Estimated by a model fitted to DFT

| Formula | Method | Remark | W_sep [J/m^2] |
|---|---|---|---|
| 4H SiC(10-10) on I4/mmm Ba3In2O6(001) | ML-predicted r2SCAN+rVV10 | - | 1.46 |
| Cu3Al(100)/WP2(010) stack | ML-predicted r2SCAN+rVV10 | - | 1.93 |
| TiIr3(111)/InSb(100) stack | ML-predicted r2SCAN+rVV10 | this method failed a lab check: work of separation | 2.42 |
| CoSn2(101)/TiTe2(0001) stack | ML-predicted r2SCAN+rVV10 | - | 0.56 |
| tetragonal GeO2(100)/NaYS2(10-14) stack | ML-predicted r2SCAN+rVV10 | - | 0.41 |
| Gd2BiO2(101)/Nb3Au(100) stack | ML-predicted r2SCAN+rVV10 | - | 2.53 |
| HgPo(110)/HfMo2(110) stack | ML-predicted r2SCAN+rVV10 | - | 3.03 |
| Pm-3m ScPd3(111) on P-3m1 HfS2(0001) | ML-predicted r2SCAN+rVV10 | this method failed a lab check: work of separation | 1.21 |
| Ni3C(01-12)/Ti3InN(111) stack | ML-predicted r2SCAN+rVV10 | - | 4.48 |
| ScSb(100)/Ti3AlC(100) stack | ML-predicted r2SCAN+rVV10 | - | 3.37 |
| wurtzite CuI(10-10)/RbN3(001) stack | ML-predicted r2SCAN+rVV10 | - | 0.21 |
| TmTl(100)/Si(100) stack | ML-predicted r2SCAN+rVV10 | this method failed a lab check: work of separation | 3.61 |
| CuS2(110)/AlAs(110) stack | ML-predicted r2SCAN+rVV10 | this method failed a lab check: work of separation | 1.19 |
| Pt3Si(110)/KZnF3(100) stack | ML-predicted r2SCAN+rVV10 | this method failed a lab check: work of separation | 0.99 |
| BiOI(001)/CaCd2Sb2(0001) stack | ML-predicted r2SCAN+rVV10 | - | 0.31 |
| Pm-3m TbZn(100) on Pnma Ir2Si(010) | ML-predicted r2SCAN+rVV10 | - | 4.33 |
| Co2FeAl(111)/WN(10-12) stack | ML-predicted r2SCAN+rVV10 | - | 5.27 |
| Mo2N(101)/cubic GeTe(110) stack | ML-predicted r2SCAN+rVV10 | this method failed a lab check: work of separation | 2.7 |
| YAg(100)/cubic NbN(100) stack | ML-predicted r2SCAN+rVV10 | - | 2.82 |
| F-43m AlP(110) on P42/mnm SnO2(100) | ML-predicted r2SCAN+rVV10 | - | 1.64 |
| CrN(100)/BaZrO3(100) stack | ML-predicted r2SCAN+rVV10 | - | 2.61 |
| Pt2Ge(11-21)/PdCoO2(0001) stack | ML-predicted r2SCAN+rVV10 | - | 4.05 |
| Mo5Si3(110)/Rh2P(110) stack | ML-predicted r2SCAN+rVV10 | - | 3.59 |
| CuAu(101)/Pd2Si(10−11) (Fe2P structure) | ML-predicted r2SCAN+rVV10 | this method has passed no lab check, and failed one on pairs that react | 2.37 |
| YMg(110)/CdTe(110) stack | ML-predicted r2SCAN+rVV10 | this method failed a lab check: work of separation | 1.49 |
| CoPt(100)/PrHg(111) stack | ML-predicted r2SCAN+rVV10 | - | 3.75 |
| Th2N2Te(102)/NaLuS2(10-14) stack | ML-predicted r2SCAN+rVV10 | - | 0.92 |
| Al3Sc(111)/GeO2(101) (rutile structure) | ML-predicted r2SCAN+rVV10 | this method failed a lab check: a work of adhesion's change between two substrates | 3.14 |
| Fd-3m ZnGa2O4(111) on P-62m NaO(0001) | ML-predicted r2SCAN+rVV10 | - | 1.79 |
| LaCuO3(11-20)/YF3(010) stack | ML-predicted r2SCAN+rVV10 | this method failed a lab check: work of separation | 0.92 |
| P63/mmc Dy(10-10) on Cmcm NiB(010) | ML-predicted r2SCAN+rVV10 | - | 3.27 |
| Cu(001)/PbF2(111) (fluorite structure) | ML-predicted r2SCAN+rVV10 | this method failed a lab check: a work of adhesion's change between two substrates | 0.73 |